Calculated results with some random noise added

Task: estimate the approximate HSE06 result for the 1NN complex of an extra O atom between lattice sites with the O interstitial in alpha-quartz SiO2 in P3221.
Answer: complex binding energy for total charge 0 2.28 eV